Estimates for ideal, clean interfaces

Ni3Se2 (10-11) (R32)/PbSe (110) (Fm-3m) | ML-r2SCAN+rVV10 (remark: this method failed a lab check: work of separation) | work of separation 0.9 J/m²
W (100) (Im-3m)/TlAlF4 (001) (P4/mmm) | ML-r2SCAN+rVV10 (remark: this method failed a lab check: work of separation) | work of separation 0.6 J/m²
Bi (0001) (R-3m)/YB2 (11-20) (P6/mmm) | ML-r2SCAN+rVV10 | work of separation 1.3 J/m²
ThNi2 (10-11) (P6/mmm)/K2PtCl4 (111) (P4/mmm) | ML-r2SCAN+rVV10 (remark: this method failed a lab check: work of separation) | work of separation 1.8 J/m²
I4/mmm Rb2HgO2(001) on Fm-3m BaS(100) | ML-r2SCAN+rVV10 | work of separation 0.3 J/m²
Fm-3m Al(111) on R-3m RbLaS2(0001) | ML-r2SCAN+rVV10 (remark: this method failed a lab check: work of separation) | work of separation 0.2 J/m²
SrHg (100) (Pm-3m)/Ga (111) (Cmce) | ML-r2SCAN+rVV10 | work of separation 1.9 J/m²
Cmcm Zr3AlN(001) on F-43m BAs(111)B | ML-r2SCAN+rVV10 (remark: this method failed a lab check: work of separation) | work of separation 3 J/m²
Hf2Ge (101) (I4/mcm)/AuZn (100) (Pm-3m) | ML-r2SCAN+rVV10 | work of separation 3.1 J/m²
Im-3m V(100) on C2/m Ni3Sn4(100) | ML-r2SCAN+rVV10 | work of separation 3.8 J/m²
Mg (10-11) (P6_3/mmc)/Ti2O3 (11-20) (R-3c) | ML-r2SCAN+rVV10 | work of separation 1.5 J/m²
BaMoO3 (100) (Pm-3m)/PbZrO3 (100) (Pbam) | ML-r2SCAN+rVV10 (remark: this method failed a lab check: work of separation) | work of separation 1.4 J/m²
Hf (0001) coating on C (001) (diamond type) | ML-r2SCAN+rVV10 (remark: this method failed its lab check) | work of separation 4.6 J/m²
CdZnTe2 (100) (P-4m2) [zincblende (110)]/TlCl (110) (Pm-3m) | ML-r2SCAN+rVV10 | work of separation 0.3 J/m²
Pm-3m Sr3SnO(100) on P63/mmc NiSb(10-10) | ML-r2SCAN+rVV10 | work of separation 1.5 J/m²
Cu2CdSiTe4 (001) (I-42m)/Ag2ZnSnS4 (001) (I-42m) | ML-r2SCAN+rVV10 | work of separation 0.5 J/m²
Nb2AlC (0001) (P6_3/mmc)/TaSi2 (10-10) (P6_422) | ML-r2SCAN+rVV10 | work of separation 4.3 J/m²
YN (100) (Fm-3m)/TiO2 (100) (P4_2/mnm) | ML-r2SCAN+rVV10 | work of separation 0.8 J/m²
Tc (10-11) (P6_3/mmc)/Al (111) (Fm-3m) | ML-r2SCAN+rVV10 | work of separation 4.7 J/m²
Li (110) (Im-3m)/Cr5B3 (101) (I4/mcm) | ML-r2SCAN+rVV10 | work of separation 2.7 J/m²
Ti5Si3 (10-10) (P6_3/mcm)/YAg (100) (Pm-3m) | ML-r2SCAN+rVV10 | work of separation 2.9 J/m²
IrO2 (100) (P4_2/mnm)/CrO2 (101) (P4_2/mnm) | ML-r2SCAN+rVV10 | work of separation 3.6 J/m²
Rh (110) (Fm-3m)/TiAl3 (001) (I4/mmm) | ML-r2SCAN+rVV10 | work of separation 5.3 J/m²
Fe (111) (Im-3m)/TaSi2 (0001) (P6_422) | ML-r2SCAN+rVV10 | work of separation 4.3 J/m²
Hf3Si2 (110) (P4/mbm)/Pd4S (100) (P-42_1c) | ML-r2SCAN+rVV10 | work of separation 5 J/m²
Ba2TiO4 (001) (P2_1/c)/Sc2Si2O7 (010) (C2/m) | ML-r2SCAN+rVV10 | work of separation 1.4 J/m²
Li (110) (Im-3m)/SrMg2As2 (0001) (P-3m1) | ML-r2SCAN+rVV10 (remark: this method failed a lab check: work of separation) | work of separation 0.9 J/m²
MgPd (110) (Pm-3m)/NbAs (001) (I4_1md) | ML-r2SCAN+rVV10 | work of separation 3 J/m²
ZrNi3 (0001) (P6_3/mmc)/HfRu (110) (Pm-3m) | ML-r2SCAN+rVV10 | work of separation 4.4 J/m²
AlP (100) (F-43m)/Sr4As2O (001) (I4/mmm) | ML-r2SCAN+rVV10 | work of separation 1.4 J/m²
Cmcm YSi(010) on I4/mcm BaTe2(100) | ML-r2SCAN+rVV10 (remark: this method failed a lab check: work of separation) | work of separation 1.5 J/m²
Ru5Si3 (100) (Pbam)/Pt (111) (Fm-3m) | ML-r2SCAN+rVV10 | work of separation 4.3 J/m²